Surrogate-model predictions

{"compound": "PdCu3(111) on an YPt2(111) substrate", "method": "ML-predicted r2SCAN+rVV10", "work of separation [J/m2]": 3.4}
{"compound": "Hf(10-11) on a V3B2(100) substrate", "method": "ML-predicted r2SCAN+rVV10", "work of separation [J/m2]": 4.89}
{"compound": "Mo3B2(100) on a Pb(111) substrate", "method": "ML-predicted r2SCAN+rVV10", "work of separation [J/m2]": 2.39}
{"compound": "Rh(001) bonded to Al2SiO5(001)", "method": "ML-predicted r2SCAN+rVV10", "remark": "this method failed a lab check: a work of adhesion's change between two substrates", "work of separation [J/m2]": 1.21}